A machine-learned model estimated all of the following values to approximate the stated functional; they are not calculations or measurements. Some random noise has been added.

The ML-predicted HSE06 number for the defect binding energy (pair and separate parts all uncharged, positive means bound) of Zr at a site normally held by W and substitutional O on the Se site side by side in monolayer WSe2 is 0.81 eV.
The predicted relaxed adhesion energy (work per area to split the interface, minimized over which surface keeps the impurity) for an overlayer of Cu(111) on RuO2(110) (rutile structure) with F at 0.60 monolayer coverage at the buried interface (remark: this method has passed no lab check, and failed one on pairs that react), using ML-predicted r2SCAN+rVV10, is 1.4 J/m².
At the ML-predicted r2SCAN level, the dopant segregation energy (best interface site relative to the semiconductor interior, negative if the interface is preferred) for an interstitial S atom at the interface of Si(110) with an overlayer of TiB (relaxed from COD 9008946) (remark: an idealized interface) is about -2.3 eV.
For the interfacial work of separation of TiAl(101) in contact with ZrO2-ended cubic perovskite-type BaZrO3(001) across an interface containing 6.8 atoms/nm² of Mg (remark: this method failed a lab check: a work of adhesion's change between two substrates), ML-predicted r2SCAN+rVV10 yields 1.2 J/m2.
For reference, the ML-predicted r2SCAN work of separation (relaxed, with the impurity staying on whichever surface gives the lower energy) for ZrO2-ended BaZrO3(001) (cubic perovskite structure) coated with TiAl(101), with Al at a coverage of 1/3 ML at the boundary (remark: not checked against measurements) is about 1.15 J/m2.
In the ML-predicted r2SCAN description of an interface between VSi2 and Ge(110) containing the Ag_i defect (remark: an idealized interface), the segregation energy (best interface site versus semiconductor bulk, negative values favour pile-up) is -2.4 eV.
We consider a single Sc interstitial and substitutional Y on neighbouring sites in silicon, for which the ML-predicted HSE06 neutral complex binding energy is about 2.9 eV.
What does ML-predicted HSE06 give for the defect-defect binding energy of a defect pair in rock-salt MgO with an extra Ni atom between lattice sites next to Ca substituting for Mg (remark: all defects neutral)? about 1.35 eV.
For the relaxed work of separation (impurity left on the energetically preferred surface) of the interface between Cu(111) and MoO2(-101) (tugarinovite structure) containing 7.4e14 C atoms per square centimetre (remark: this method has passed no lab check, and failed one on pairs that react), ML-predicted r2SCAN+rVV10 yields about 1.49 J/m2.
The ML-predicted HSE06 functional places the complex binding energy (sum of the two neutral formation energies minus that of the neutral pair) for substitutional Ta on the Ga site paired with substitutional Pt on the Ga site at nearest-neighbour distance in zinc-blende GaP at 1.1 eV.
With ML-predicted r2SCAN, the relaxed adhesion energy (work per area to split the interface, minimized over which surface keeps the impurity) for Al(111) on β-silicon nitride-type Si3N4(10-10) with a sheet density of 1.1e15 F atoms per cm² where the two meet (remark: not checked against measurements) is about 2.6 J/m².
Note on the CoAl(110)/rhombohedral MoB2-type MoB2(10-14) interface with a sheet density of 1.1e15 O atoms per cm² (remark: this method has passed no lab check, and failed one on pairs that react): relaxed separation work with ML-predicted r2SCAN+rVV10 is 1.3 J/m2.
